{"formula": "InLaBa₂O₅", "sg": "Cmc2₁", "xc": "ML-r2SCAN", "magnitude of the piezoelectric charge constant under hydrostatic pressure [pC/N]": 1.69}
{"formula": "ZnCaSe₂", "sg": "P2/c", "xc": "ML-r²SCAN+rVV10 shifted to the HSE06 gap", "refractive index in the long-wavelength limit": 2.39}